orthorhombic Sr3NbSb3O (Pnma) / ML-r²SCAN+rVV10 / bulk modulus K 38.3 GPa
P-3m1 La2O3(0001) on Pnnm RuSb2(010) / ML-r²SCAN+rVV10 with HSE06 band edges / valence-band offset (film minus the substrate) -2.02 eV
amorphous La42Si39Ta19 oxynitride with 23% N / ML-r2SCAN (remark: a learned potential made the glass) / estimated bandgap with tail states 3.16 eV
Fr3K9RbHoSe8 (Fddd) / ML-r²SCAN+rVV10 (remark: without LO-TO splitting) / highest-frequency Γ mode without LO–TO splitting 185 cm-1
Ge39S8Se53 glass / an ML model of a learned potential / dens. 4.24 g/cc
interface between amorphous Zr0.9Ti0.1O2 and InAlAs2 / ML-r²SCAN with hybrid band edges (remark: a learned potential made the glass; this method failed a lab check) / CBO (insulator relative to the semiconductor) 1.14 eV
Ga46Ge14La15Te25 glass / ML-r²SCAN+rVV10 (remark: a learned potential made the glass) / modulus of elasticity 53 GPa
orthorhombic NbCaAl (001) (Fdd2) / ML-r2SCAN / specific surface energy 1.02 J/m^2
La2Y3Mg (P-1) / ML-r2SCAN / intraband plasma frequency 1.87 eV
β-Al0.75Ga1.25O3/β-Al1.25Ga0.75O3 on β-Al0.25Ga1.75O3(010) / an ML model of a dielectric-dependent hybrid + spin-orbit coupling (remark: this method failed a lab check) / conduction-band offset (second layer minus the first layer) 0.52 eV
amorphous Fe41Co51Nb8 / ML-r2SCAN (remark: a learned potential made the glass) / dens. 8.37 g/cc
amorphous Si55Sn45 oxide / ML-r²SCAN+rVV10 (remark: a learned potential made the glass) / modulus of elasticity 75 GPa
tetragonal CuMoO4 (copper molybdate) (I41md) / ML-HSE06 / estimated bandgap 2.69 eV
1L-Sb2Te3/molybdenum(110) / ML-r²SCAN+rVV10 / unrelaxed separation energy per unit area 2.92 J/m^2
TiNi2Ga deposited on indium phosphide (110) / ML-r²SCAN with HSE06 band edges (remark: this method failed a lab check) / n-type Schottky barrier 0.18 eV
monoclinic Sr2CaO3 (C2/c) / ML-r2SCAN / bulk modulus K 94 GPa
orthorhombic Lu3AlBi3BO12 (Aea2) / ML-HSE06 / electronic dielectric constant 4.35
monoclinic Ta2TeO8 (C2/m) / ML-r2SCAN / electronic dielectric constant 4.35
cubic K7Ca (Fm-3m) / ML-r2SCAN / bulk modulus K 8.0 GPa
Ta0.9Si0.07Sc0.03O2.435 glass / ML-r²SCAN+rVV10 (remark: a learned potential made the glass) / modulus of elasticity 89 GPa
tetragonal TiMnPt2 (101) (P4/mmm) / ML-r2SCAN / work function Φ 4.19 eV
cubic Sc3ZrZn4 (Im-3m) / ML-r²SCAN, quasi-harmonic to first order / mean linear thermal expansion coefficient at 300 K from r2SCAN 12.0 ppm/K
Sc3Pt in contact with amorphous silica / ML-r2SCAN (remark: a learned potential made the glass; this method failed a lab check) / Φm,eff 3.31 eV
Tl3Ni in contact with amorphous hafnium silicate / ML-r2SCAN (remark: a learned potential made the glass) / unrelaxed interfacial separation energy per unit area 0.25 J/m^2